formula & space group & functional & result \\
\hline
Ta6RuTi & Pm-3 & ML-r²SCAN & ε′(633 nm) -4.1 \\
tetragonal ordered Zr$_{0.5}$Ti$_{2.5}$Ni$_2$ & #123 & ML-r²SCAN & DOS spin polarization at E$_F$ 3 % \\